Estimates for ideal, clean interfaces

ML-estimated r2SCAN+rVV10 run on Pm(0001) (P63/mmc) on top of ThGe(100) (Fm-3m) finished: work per unit area to separate the interface into two free surfaces = 2.3 J m-2
ML-estimated r2SCAN+rVV10 run on indium(001) (I4/mmm) on top of bismuth dioxide (11-1) (C2/c) (remark: this method failed a lab check: work of separation) finished: work per unit area to separate the interface into two free surfaces = 2.17 J m-2
ML-estimated r2SCAN+rVV10 run on niobium carbide (100) (Fm-3m) on top of Ag2SiS3(001) (P21/c) (remark: this method failed a lab check: work of separation) finished: work per unit area to separate the interface into two free surfaces = 0.92 J m-2
ML-estimated r2SCAN+rVV10 run on TaIr3(100) (Pm-3m) on top of Sr3P4(100) (Fdd2) (remark: this method failed a lab check: work of separation) finished: work per unit area to separate the interface into two free surfaces = 3.74 J m-2
ML-estimated r2SCAN+rVV10 run on iridium oxide (101) (P42/mnm) on top of platinum monogermanide (011) (Pnma) finished: work per unit area to separate the interface into two free surfaces = 1.65 J m-2
ML-estimated r2SCAN+rVV10 run on lead titanate (100) (Pm-3m) on top of strontium metaantimonate (10-12) (P-31m) finished: work per unit area to separate the interface into two free surfaces = 1.49 J m-2
ML-estimated r2SCAN+rVV10 run on titanium nitride (001) on calcium zirconate (001) (remark: this method failed a lab check: a work of adhesion's change between two substrates) finished: reversible work per unit area to separate the interface into two free surfaces = 1.25 J m-2
ML-estimated r2SCAN+rVV10 run on Mo5Ge3(101) (I4/mcm) on top of titanium diantimonide (110) (I4/mcm) finished: work per unit area to separate the interface into two free surfaces = 2.61 J m-2
ML-estimated r2SCAN+rVV10 run on palladium monotelluride (10-10) (P63/mmc) on top of silver(100) (Fm-3m) finished: work per unit area to separate the interface into two free surfaces = 1.46 J m-2
ML-estimated r2SCAN+rVV10 run on CuPd(110) on N-terminated tungsten carbide-type tantalum nitride (0001) (remark: this method has passed no lab check, and failed one on pairs that react) finished: reversible work per unit area to separate the interface into two free surfaces = 2.56 J m-2
ML-estimated r2SCAN+rVV10 run on thulium oxyiodide (001) (P4/nmm) on top of potassium hexachlorostannate (110) (Fm-3m) finished: work per unit area to separate the interface into two free surfaces = 0.11 J m-2
ML-estimated r2SCAN+rVV10 run on barium bromide (001) (Pnma) on top of lanthanum oxytelluride (102) (I4/mmm) finished: work per unit area to separate the interface into two free surfaces = 0.49 J m-2